# A fitted model's guesses for possibly hypothetical materials (not simulated directly)

Within ML-r²SCAN with HSE06 band edges, Vac_Y in triclinic Hf5LiO30YZr10 in No. 1 (in the growth that favours it most) (remark: further charges may be stable) is found to have a formation energy with Fermi level in mid gap of -0.05 eV. Within ML-DFT (r2SCAN), monoclinic Ge2Mg7O51Ta16 in No. 5 is found to have a bulk modulus of 178 GPa. Within ML-DFT (r2SCAN), the (100) face of tetragonal As2CuLaNi in No. 119 is found to have a surface energy of 0.79 J/m². Within ML-DFT (r2SCAN), Fe8Si18O41(BO3)2 in P1 is found to have a predicted band gap of 1.09 eV. tetragonal N2NiORa3 in No. 123 was studied in ML-r²SCAN and PBEsol+U, where its electronic permittivity equals 7.21. Within ML-DFT (r2SCAN), Zn3Ta/amorphous SiO2 (remark: a learned potential made the glass; this method failed a lab check) is found to have an effective work function of 4.04 eV. triclinic F8SSi in No. 1 was studied in ML-r²SCAN+rVV10 (remark: without LO-TO splitting), where its highest zone-center phonon equals 991 cm⁻¹. Within ML-r²SCAN+rVV10, monoclinic Ga2GeHfTe6 in No. 11 is found to have a formation energy of -0.45 eV per atom. Within ML-r²SCAN+rVV10, Pm-3m CsBr(110) on Cm InGa3N4(010) [wurtzite (11-20)] (remark: this method failed a lab check) is found to have a work of separation of 0.47 J/m². amorphous Zr-Si-Mo alloy (31 at.% Si and 22 at.% Mo, balance Zr) was studied in ML-DFT (r2SCAN) (remark: a learned potential made the glass), where its formation energy equals -0.41 eV/atom. amorphous silicon aluminum lanthanum oxide (Si0.68Al0.23La0.09O1.84) was studied in ML-DFT (r2SCAN) (remark: a learned potential made the glass), where its static dielectric constant equals 6.03. Within ML-r²SCAN+rVV10, amorphous Ta57La19W16Al8 oxide (remark: a learned potential made the glass) is found to have a formation energy of -3.04 eV/atom.